Compound; Space group; Theory; Shear modulus [GPa]
Ti₆InAl₅; Immm; ML-r2SCAN; 75
LaMn₃AlN₄; C2; ML-r2SCAN; 64
Li₄Th₄Zn₃₆Ga₁₈Cu₃; P2₁; ML-r2SCAN; 50
K2LiYCl6; Fm-3m; ML-r2SCAN+rVV10; 14
BaMg₅Ga₆Ag₂Au₄; Amm2; ML-r2SCAN; 30
Zn₂Sn₂SbP₃; C2; ML-r2SCAN; 38
Zr₂In₄Pd₃Pt₂₄; P2₁; ML-r2SCAN; 69
Mg₃Co₂RhAs₃; P2/m; ML-r2SCAN; 52
Cd₂Zn₂Te₃S; C2; ML-r2SCAN+rVV10; 20
SiSnPd₃Rh₃Se₂; Cc; ML-r2SCAN; 42
Au4NiIr5; P2/c; ML-r2SCAN; 64
RbCs₅As₂; P3m1; ML-r2SCAN+rVV10; 5